- K2HfOF5 (#63): ML-r²SCAN+U max. phonon frequency 977 cm^-1